Surrogate-model predictions

cubic PbS(110)/tetragonal LaCuOSe(100); ML-estimated r2SCAN+rVV10; W_sep: 0.72 J/m²
P42/nmc HfO2(001) on Pna21 BeSiN2(100); ML-estimated r2SCAN+rVV10; W_sep: 2.42 J/m²
rhombohedral ScCl3(0001)/rhombohedral Bi2Se3(0001); ML-estimated r2SCAN+rVV10; W_sep: 0.16 J/m²
cubic Rh(110)/hexagonal Hf5Al3N(10-10); ML-estimated r2SCAN+rVV10; W_sep: 5.38 J/m²
monoclinic Nb6C5(110)/monoclinic Ir4Si5(100); ML-estimated r2SCAN+rVV10; W_sep: 3.21 J/m²
orthorhombic PtGe(101)/cubic Rh(111); ML-estimated r2SCAN+rVV10; W_sep: 3.55 J/m²
Fm-3m SrSe(100) on P42/mnm ZnF2(100); ML-estimated r2SCAN+rVV10; W_sep: 0.58 J/m²
cubic LiTl(100)/hexagonal Ru(10-10); ML-estimated r2SCAN+rVV10; W_sep: 2.66 J/m²
tetragonal CuAl2(110)/cubic Au(100); ML-estimated r2SCAN+rVV10; W_sep: 2.95 J/m²
TaN(10-10) [P-62m]/orthorhombic RuP2(010); ML-estimated r2SCAN+rVV10 (remark: this method failed a lab check: work of separation); W_sep: 3.9 J/m²
cubic TiN(100)/tetragonal WSi2(001); ML-estimated r2SCAN+rVV10; W_sep: 1.64 J/m²
hexagonal LaCu2(0001)/rhombohedral La4Ti3O12(0001); ML-estimated r2SCAN+rVV10 (remark: this method failed a lab check: work of separation); W_sep: 1.23 J/m²
P63/mmc PtSb(10-10) on P4/mmm FePt(100); ML-estimated r2SCAN+rVV10; W_sep: 2.63 J/m²
Au(111)/MoB(110); ML-estimated r2SCAN+rVV10 (remark: this method has passed no lab check, and failed one on pairs that react); W_sep: 2.6 J/m²
Pb(111) on TiC(110) (rock salt structure); ML-estimated r2SCAN+rVV10 (remark: this method has passed no lab check, and failed one on pairs that react); W_sep: 2.02 J/m²
Fm-3m Ag(111) on Fm-3m Co(100); ML-estimated r2SCAN+rVV10; W_sep: 2.88 J/m²